These calculated values have been blurred a little, so none is exact

When the Hf interstitial with charge +4 in Al2O3 (corundum) is calculated with approximate HSE06 (remark: 1 of the search's elastic bands or relaxations gave no result, which could hide a lower path), the migration enthalpy (in all three dimensions) is 4.84 eV.

We ran approximate r2SCAN on the +2 state of interstitial Be atoms in SiGe, ordered as zinc blende (the real alloy is random) and found that its migration enthalpy (in all three dimensions) is 0.01 eV.